{"formula": "tetragonal Au4RhY5", "sg": "P4/mmm", "xc": "ML-r2SCAN", "interband part of Im ε(ω) at a photon energy of 1.25 eV": 10.4}